- Hf<sub>2</sub>CuN (P6<sub>3</sub>/mmc): ML-r2SCAN predicted band gap 0.00 eV
- Bi(0001) on ScPO4(100) (zircon structure): ML-r2SCAN+rVV10 with HSE06 band edges electron barrier 1.91 eV
- single-layer MoS<sub>2</sub>/amorphous Ta<sub>0.7</sub>Y<sub>0.3</sub>O<sub>2.2</sub> interface: ML-r2SCAN with hybrid band edges (remark: a learned potential made the glass; this method failed a lab check) electron barrier 1.67 eV
- CuBC<sub>4</sub>N<sub>4</sub>(100) surface (P-43m): ML-r2SCAN ionization potential 7.13 eV
- PtIn<sub>2</sub> (110)/BaWO<sub>4</sub> (001) contact: ML-r2SCAN+rVV10 with HSE06 band edges (remark: this method failed a lab check) electron barrier 1.82 eV
- glassy 93SiO<sub>2</sub>–7ZrO<sub>2</sub> (mol%): ML-r2SCAN+rVV10 (remark: a learned potential made the glass) formation energy -3.01 eV/atom
- Na2USiO6 (P42/m): ML-r2SCAN+rVV10 bulk modulus 69 GPa
- K<sub>2</sub>Rb<sub>3</sub>Al<sub>2</sub>InO<sub>7</sub> (Cc): ML-HSE06 predicted band gap 4.14 eV
- Nb<sub>6</sub>InHf (R-3): ML-r2SCAN plasma frequency 3.99 eV
- Ca<sub>2</sub>GaTaO<sub>6</sub>(110) surface (I4<sub>1</sub>/acd): ML-r2SCAN surface energy 1.33 J/m²
- LuSc<sub>2</sub>WMn<sub>4</sub>(211) surface (I4/mmm): ML-r2SCAN surface energy 1.57 J/m²
- CsRbGdLuO4 (P2/m): ML-r2SCAN mean lattice thermal conductivity with one isotope of each element at 300 K by the Boltzmann equation in r2SCAN 4.6 W/(m K)
- single-layer WSe<sub>2</sub>/amorphous CaMgO<sub>2</sub> interface: ML-r2SCAN with hybrid band edges (remark: a learned potential made the glass; this method failed a lab check) electron barrier 2.55 eV
- glassy Sc<sub>0.56</sub>B<sub>0.24</sub>La<sub>0.2</sub>O<sub>0.896</sub>N<sub>0.403</sub>: ML-r2SCAN (remark: a learned potential made the glass) static dielectric constant 20.0
- P6422 TaSi2(10-10) on P4/nmm NdOBr(001): ML-r2SCAN+rVV10 with HSE06 band edges (remark: this method failed a lab check; 4f levels left out) electron barrier 1.24 eV
- SnRu2Ga (Fm-3m): ML-r2SCAN predicted band gap 0.00 eV
- monolayer Bi2Te3 on TiN(100): ML-r2SCAN+rVV10 unrelaxed work of separation 0.65 J/m²
- YSnO2N (P63cm): ML-r2SCAN mean electron effective mass 0.33 electron masses
- InAlAs<sub>2</sub> (110)/AuGa interface: ML-r2SCAN with HSE06 band edges (remark: this method failed a lab check) electron barrier 0.70 eV
- La<sub>2</sub>BeB<sub>2</sub>O<sub>7</sub> (P-42<sub>1</sub>m): ML-r2SCAN bulk modulus 174 GPa
- amorphous Si69W31 oxynitride with 59% N: ML-r2SCAN+rVV10 (remark: a learned potential made the glass) formation energy -1.59 eV/atom
- amorphous La50Sr42Ta8 oxide: ML-r2SCAN (remark: a learned potential made the glass) static dielectric constant 20.1
- CdS (0001)/ScGa interface: ML-r2SCAN interface energy -1.68 J/m²
- Nb<sub>5</sub>N<sub>3</sub> (Cm): ML-r2SCAN predicted band gap 0.00 eV